Surrogate-model predictions

{"compound": "tetragonal SnO", "system": "interstitial As diffusion, charge state +1", "method": "ML-estimated DFT-HSE06", "migration barrier [eV]": 0.93}
{"compound": "orthorhombic Si₂N₂O", "system": "Vac_N-mediated Cl_N diffusion, charge state +3", "method": "ML-estimated DFT-r2SCAN", "migration barrier [eV]": 4.41}
{"compound": "fluorite-type CaF₂", "system": "interstitial Br diffusion, charge state +1", "method": "surrogate DFT-r2SCAN", "migration barrier [eV]": 1.19}
{"compound": "4H-SiC", "system": "interstitial Co diffusion, charge state +1", "method": "ML-DFT-HSE06", "migration barrier [eV]": 2.26}
{"compound": "zinc-blende CdTe", "system": "Vac_Cd-mediated Be_Cd diffusion, charge state -2", "method": "ML-predicted DFT-HSE06", "migration barrier [eV]": 1.6}
{"compound": "zinc-blende ZnTe", "system": "interstitial As diffusion, charge state 0", "method": "surrogate DFT-r2SCAN", "migration barrier [eV]": 0.39}
{"compound": "zinc-blende InP", "system": "interstitial vanadium diffusion, charge state +2", "method": "ML-estimated DFT-r2SCAN", "migration barrier [eV]": 1.38}
{"compound": "LaAlO3", "space_group": "R-3c", "system": "Pd migration by the interstitial mechanism, rhombohedral, charge 0", "method": "ML-predicted DFT-HSE06", "migration barrier [eV]": 1.07}
{"compound": "SnO2", "space_group": "P42/mnm", "system": "Cr migration by the interstitial mechanism, rutile, charge +1", "method": "estimated DFT-r2SCAN", "migration barrier [eV]": 0.55}
{"compound": "fcc Cu", "system": "Vac_Cu-mediated Li_Cu diffusion", "method": "ML-predicted DFT-r2SCAN", "migration barrier [eV]": 0.67}
{"compound": "β-Ga₂O₃", "system": "interstitial Se diffusion, charge state +6", "method": "ML-DFT-r2SCAN", "migration barrier [eV]": 2.18}
{"compound": "bixbyite Sc₂O₃", "system": "Vac_Sc-mediated Ca_Sc diffusion, charge state -4", "method": "ML-estimated DFT-HSE06", "migration barrier [eV]": 2.54}
{"compound": "fluorite-type CoSi₂", "system": "Vac_Si-mediated Sc_Si diffusion", "method": "surrogate DFT-r2SCAN", "migration barrier [eV]": 2.12}
{"compound": "bixbyite In₂O₃", "system": "Vac_In-mediated Ni_In diffusion, charge state -2", "method": "ML-estimated DFT-r2SCAN", "migration barrier [eV]": 2.34}
{"compound": "wurtzite ZnO", "system": "interstitial Co diffusion, charge state +3", "method": "estimated DFT-r2SCAN", "migration barrier [eV]": 1.06}
{"compound": "AlN", "space_group": "P63mc", "system": "Mn migration by the interstitial mechanism, wurtzite, charge +1", "method": "estimated DFT-r2SCAN", "migration barrier [eV]": 2.61}
{"compound": "BN", "space_group": "F-43m", "system": "Au migration by the interstitial mechanism, zinc-blende, charge 0", "method": "ML-estimated DFT-r2SCAN", "migration barrier [eV]": 1.38}
{"compound": "zinc-blende ZnSe", "system": "interstitial Ga diffusion, charge state +3", "method": "ML-DFT-HSE06", "migration barrier [eV]": 1.32}
{"compound": "La2O3", "space_group": "P-3m1", "system": "C migration by the interstitial mechanism, hexagonal, charge +2", "method": "ML-predicted DFT-HSE06", "migration barrier [eV]": 1.51}
{"compound": "corundum Al₂O₃", "system": "interstitial Ag diffusion, charge state 0", "method": "ML-DFT-r2SCAN", "migration barrier [eV]": 1.25}
{"compound": "cuprite Cu₂O", "system": "interstitial Ca diffusion, charge state +2", "method": "ML-estimated DFT-r2SCAN", "migration barrier [eV]": 0.29}
{"compound": "wurtzite BeO", "system": "Vac_Be-mediated Lu_Be diffusion, charge state -1", "method": "estimated DFT-r2SCAN", "migration barrier [eV]": 2.55}
{"compound": "diamond-cubic Ge", "system": "Vac_Ge-mediated Sb_Ge diffusion, charge state -1", "method": "ML-estimated DFT-r2SCAN", "migration barrier [eV]": 1.05}
{"compound": "rhombohedral YOF", "system": "interstitial vanadium diffusion, charge state +2", "method": "estimated DFT-r2SCAN", "migration barrier [eV]": 2.21}
{"compound": "SiGe", "space_group": "F-43m", "system": "Cr migration by the interstitial mechanism, ordered zinc-blende, charge -1", "method": "estimated DFT-r2SCAN", "migration barrier [eV]": 0.76}
{"compound": "NiSi", "space_group": "Pnma", "system": "Mo migration by the vacancy mechanism, orthorhombic, on Si's site, paired with a vacancy of Si", "method": "surrogate DFT-r2SCAN", "migration barrier [eV]": 1.82}
{"compound": "tetragonal ZrO₂", "system": "Vac_Zr-mediated Ti_Zr diffusion, charge state -4", "method": "ML-predicted DFT-r2SCAN", "migration barrier [eV]": 2.89}
{"compound": "Si", "space_group": "Fd-3m", "system": "Fe migration by the interstitial mechanism, diamond-cubic, charge +2", "method": "ML-DFT-HSE06", "migration barrier [eV]": 0.79}
{"compound": "C54 TiSi₂", "system": "Vac_Ti-mediated N_Ti diffusion", "method": "estimated DFT-r2SCAN", "migration barrier [eV]": 3.74}
{"compound": "GaSb", "space_group": "F-43m", "system": "Hf migration by the vacancy mechanism, zinc-blende, on Ga's site, paired with a vacancy of Ga, charge 0", "method": "ML-DFT-r2SCAN", "migration barrier [eV]": 1.91}
{"compound": "HfSiO4", "space_group": "I41/amd", "system": "Te migration by the vacancy mechanism, zircon-type, on O's site, paired with a vacancy of O, charge +2", "method": "estimated DFT-r2SCAN", "migration barrier [eV]": 3.47}
{"compound": "rock-salt MgO", "system": "interstitial He diffusion, charge state +2", "method": "ML-estimated DFT-r2SCAN", "migration barrier [eV]": 1.2}